According to ML-r2SCAN, Mg3Zn2 in Immm has a resistivity ρ at 300 K of 8 uOhm cm.
According to ML-PBEsol, Sc$_{6}$AgC$_{3}$ in P2$_{1}$/m has a resistivity ρ at 300 K of 119 uOhm cm.
At the ML-r2SCAN level, Ba$_{7}$Pd$_{3}$ in P6$_{3}$mc shows a resistivity ρ at 300 K of 151 uOhm cm.
According to ML-r2SCAN, AgTi2Te4 in C2/m has a resistivity ρ at 300 K of 127 uOhm cm.